Estimates, from a fitted model

# ML-estimated bandgap [electronvolts]
Rb2MoCl6 | 1.7
Fe$_{0.86}$Ni$_{0.14}$Se | 0.69
Y(NaS)3 | 3.4
ZnGeN$_{1.9}$As$_{0.1}$ (No. 33) | 2.8
CsInSe$_{4}$ | 2.0
Al0.1In0.9As | 0.62
MgSe$_{0.8}$S$_{0.2}$ | 4.4
CuO$_{6}$Ta$_{2}$ (No. 60) | 2.6
DyMg$_{2}$NbS$_{6}$ | 1.5
LuNaTe$_{2}$ | 2.3
KGeAs | 0.9
MgBi4O7 | 2.9
O$_{12}$P$_{3}$RbSe$_{2}$ | 4.8
Na0.1K0.9LiSe | 3.3
H$_{2}$Nb$_{4}$O$_{19}$Se$_{4}$ | 3.5
Ge$_{0.98}$Mn$_{0.02}$S$_{2}$ | 3.3